Q: What does ML-r²SCAN give for Cs2Ba2Ti6O15 in I-42d?
A: The energy separation to the next conduction band is 0.05 eV.

Q: What does ML-r²SCAN give for Y2ScB6Pt13 in P3m1?
A: The perceptual lightness L* is 77.6.

Q: What does ML-r²SCAN give for Ba5Er8Zn4O21 in I4/m?
A: The F_vib(100 K) is 48.3 meV atom⁻¹.

Q: What does ML-r²SCAN+rVV10 shifted to the HSE06 gap give for RbTlCaCl6 in P312?
A: The ordinary refractive index at 589 nm is 1.75.

Task: estimate the ML-r²SCAN result for LaRuPd4 in P-6m2.
Answer: absorption cross section per unit volume of a small sphere in water from 700 to 1350 nm 3.94 μm²/μm³

Q: What does ML-r²SCAN give for SrY4Mg2Ga3Ag2 in Cm?
A: The imaginary part of the interband dielectric function at 3 eV is 10.2.

Task: estimate the ML-r²SCAN with HSE06 band edges result for Fe on Zn's site in Bi6ZnO7(PO4)2 in C2 (in the growth that favours it most) (remark: further charges may be stable).
Answer: formation energy at the VBM for charge state -1 3.81 eV

Task: estimate the ML-r²SCAN result for WNi4Co in F-43m.
Answer: imaginary part of the interband dielectric function at 0.5 eV 110

Q: What does ML-r²SCAN+rVV10 give for YMgInTe3 in Cmcm?
A: The predicted band gap with SOC is 1.30 eV.

Task: estimate the ML-r²SCAN result for Zr2Mo6Sb9 in P4/nmm.
Answer: net magnetic moment μ 0.000 μB/atom

Task: estimate the ML-r²SCAN result for Ba3Y2Ir2O12 in Pn-3m.
Answer: E-modulus 196 GPa

Task: estimate the ML-r²SCAN result for Sm2YO2 in I4/mmm.
Answer: minimum unscreened ħω_p over polarizations 1.92 eV